Surrogate-model predictions (not calculations):

According to ML-r2SCAN+rVV10 with HSE06 band edges, Ir(111) on YF3(001) (β-YF3 structure) has an electron barrier of 5.06 eV.
According to ML-r2SCAN+rVV10 with HSE06 band edges, the monoclinic tungsten trioxide-type WO$_{3}$(001)–Pb(111) interface has an electron barrier of 0.28 eV.